Gd4Sc6Ta5W5C20 in P-4 by ML-r²SCAN => formation energy per atom including spin-orbit coupling -0.6 eV per atom
MgWO4·H2O in C2/c by ML-r2SCAN + SOC => CB spin-splitting coefficient α 0.000 eV Å
Ag4Al6O12Te in P63mc by ML-HSE06 => reflectance in the transparent region below the gap 0.12
Ba2NiSbO6 in Fm-3m by ML-r2SCAN+U => largest atom-resolved magnetic moment 1.5 μ_B